ML-r2SCAN meta-GGA gives Mn4ZrSc [#216] a Debye temperature of 443 K.
ML-r2SCAN meta-GGA gives CsLa(SeO4)2 [P-3] a Debye temperature of 202 K.
ML-r2SCAN meta-GGA gives Pt6Pd3AgTi2 [#123] a Debye temperature of 308 K.
ML-r2SCAN meta-GGA predicts that Al3Pd2Sc2Si [#8] has a Debye temperature of 471 K.